Estimates for ideal, clean interfaces

At the estimated r²SCAN+rVV10 level, V₃Ge (100) [Pm3̄n] grown on zirconium monotelluride (101̄0) [P6̄m2] shows an interfacial work of separation of 1.47 J/m2.
At the estimated r²SCAN+rVV10 level, P42/mnm GeO2(110) on Pa-3 ZnSe2(110) shows an interfacial work of separation of 1.02 J/m2.
At the estimated r²SCAN+rVV10 level, R-3m B6P(10-11) on Fm-3m SrS(100) shows an interfacial work of separation of 0.68 J/m2.
At the estimated r²SCAN+rVV10 level, titanium diantimonide (110) [I4/mcm] grown on iron palladium (001) [P4/mmm] shows an interfacial work of separation of 3.32 J/m2.
At the estimated r²SCAN+rVV10 level, pentaniobium trisilicide (100) [I4/mcm] grown on cobalt (101̄0) [P6₃/mmc] shows an interfacial work of separation of 3.92 J/m2.
At the estimated r²SCAN+rVV10 level, scandium(III) telluride (001) [Fddd] grown on calcium sulfide (100) [Fm3̄m] shows an interfacial work of separation of 0.43 J/m2.
According to estimated r²SCAN+rVV10, silver subfluoride (101̄0) [P3̄m1] grown on zinc orthostannate (001) [Imma] [spinel (100)] (remark: this method failed a lab check: work of separation) has an interfacial work of separation of 1.85 J/m2.
At the estimated r²SCAN+rVV10 level, Ti₈C₅ (011̄2) [R3̄m] grown on strontium sulfide (100) [Fm3̄m] (remark: this method failed a lab check: work of separation) shows an interfacial work of separation of 0.94 J/m2.
At the estimated r²SCAN+rVV10 level, ferric oxide (0001) [R3̄c] grown on germanium telluride (111) [Fm3̄m] shows an interfacial work of separation of 1.16 J/m2.
At the estimated r²SCAN+rVV10 level, nickel disilicide (111) [Fm3̄m] grown on Nb₄O₅ (201) [P4₂/nmc] shows an interfacial work of separation of 1.75 J/m2.
At the estimated r²SCAN+rVV10 level, a film of ruthenium aluminide (110) on rock salt-structured barium oxide (001) (remark: this method failed a lab check: a work of adhesion's change between two substrates) shows an interfacial work of separation of 0.92 J/m2.
At the estimated r²SCAN+rVV10 level, Cmcm SrSn(010) on P63mc InN(11-20) (remark: this method failed a lab check: work of separation) shows an interfacial work of separation of 1.12 J/m2.
According to estimated r²SCAN+rVV10, niobium iron antimonide (110) [F4̄3m] grown on manganese phosphorus trisulfide (001) [C2/m] has an interfacial work of separation of 1.07 J/m2.
At the estimated r²SCAN+rVV10 level, TiAlN₂ (110) [P4/mmm] [rock salt (100)] grown on lanthanum (100) [Fm3̄m] shows an interfacial work of separation of 1.61 J/m2.
According to estimated r²SCAN+rVV10, Nb₄N₅ (001) [I4/m] grown on Mo₃Ge (100) [Pm3̄n] has an interfacial work of separation of 3.36 J/m2.
At the estimated r²SCAN+rVV10 level, TbZn (110) [Pm3̄m] grown on CaGeN₂ (110) [I4̄2d] (remark: this method failed a lab check: work of separation) shows an interfacial work of separation of 2.21 J/m2.
According to estimated r²SCAN+rVV10, P63/mmc AuSn(10-11) on P63/mmc PdTe(10-11) has an interfacial work of separation of 1.69 J/m2.
According to estimated r²SCAN+rVV10, aluminum (110) [Fm3̄m] grown on lanthanum ferrite (100) [Pnma] (remark: this method failed a lab check: work of separation) has an interfacial work of separation of 1.83 J/m2.
According to estimated r²SCAN+rVV10, P63/mmc Be(0001) on P63/mmc Er(10-10) has an interfacial work of separation of 2.97 J/m2.
According to estimated r²SCAN+rVV10, ruthenium dioxide (101) [P4₂/mnm] grown on tungsten disilicide (001) [I4/mmm] has an interfacial work of separation of 3.24 J/m2.
According to estimated r²SCAN+rVV10, a film of Cu₃Au (111) on anti-rutile-structured dititanium nitride (110) (remark: this method has passed no lab check, and failed one on pairs that react) has an interfacial work of separation of 3.21 J/m2.
At the estimated r²SCAN+rVV10 level, I-42d AgGaS2(103) on Fm-3m K2Te(111) shows an interfacial work of separation of 0.48 J/m2.
At the estimated r²SCAN+rVV10 level, Pnma Ru2Si(001) on Pm-3m YPd3(100) shows an interfacial work of separation of 3.48 J/m2.
According to estimated r²SCAN+rVV10, LaCu₂ (0001) [P6/mmm] grown on LaZn₅ (0001) [P6/mmm] has an interfacial work of separation of 2.82 J/m2.
According to estimated r²SCAN+rVV10, a film of gallium (010) on carbon (111) (diamond type) (remark: this method failed its lab check) has an interfacial work of separation of 1.09 J/m2.
At the estimated r²SCAN+rVV10 level, CaZnF₄ (112) [I4₁/a] grown on thorium silicate (100) [I4₁/amd] shows an interfacial work of separation of 1.49 J/m2.
At the estimated r²SCAN+rVV10 level, P-3m1 Co2AlSi2(0001) on Cmcm TiSi2(021) shows an interfacial work of separation of 2.79 J/m2.
At the estimated r²SCAN+rVV10 level, a film of copper (001) on C40-structured tantalum disilicide (112̄1) (remark: this method has passed no lab check, and failed one on pairs that react) shows an interfacial work of separation of 3.18 J/m2.
According to estimated r²SCAN+rVV10, Ni₃Sn₄ (100) [C2/m] grown on cesium fluoride (100) [Fm3̄m] (remark: this method failed a lab check: work of separation) has an interfacial work of separation of 0.7 J/m2.
According to estimated r²SCAN+rVV10, P-6m2 ZrTe(11-20) on Fm-3m Rb2O(110) (remark: this method failed a lab check: work of separation) has an interfacial work of separation of 1.52 J/m2.
At the estimated r²SCAN+rVV10 level, TaRu (101) [P4/mmm] grown on lutetium orthovanadate (100) [I4₁/amd] (remark: this method failed a lab check: work of separation) shows an interfacial work of separation of 1.82 J/m2.
At the estimated r²SCAN+rVV10 level, P4/mbm V3B2(100) on Im-3m Fe(100) shows an interfacial work of separation of 5.92 J/m2.